Hf7Sc2AlN8O2 (Fm-3m) by ML-DFT (r2SCAN) -> predicted band-gap energy 0.00 eV